Machine-learning estimates for known or invented materials (not calculations):

Ru2Ga8Al4MnTi5 (Pmmm) by ML-r2SCAN → ΔE_f -0.5 eV atom⁻¹
Hf4Mg2CN (P-3m1), neutral N vacancy defect, N-rich by ML-r2SCAN → defect formation enthalpy ΔH_f 4.3 eV
AgTi3Sc4Ba3As8N (Cm) by ML-r2SCAN → bulk elastic modulus 67 GPa
GaGe3N5 (0001) (P-6), from the bulk band edges by ML-r2SCAN → IP 6.3 eV